Estimates, from a fitted model

# ML-estimated room-temperature thermal conductivity [W/(m K)]; ML-estimated bulk modulus [GPa]; ML-estimated Debye temperature [kelvin]
Pmmn IB3: 18.0 59 391
Fe0.7Yb1.3Si2O7: 4.34 140 497
MnLa6Sb15 (Imm2, No. 44): 4.08 59 214
TlLiSe2: 1.42 31.8 175
Mo3LaCa9N13: 3.52 89 430
Na2AsSe2: 0.98 23.5 206
Gd2BaSe: 2.60 37.6 176
Cd3MnNa2Te5: 0.68 26.9 143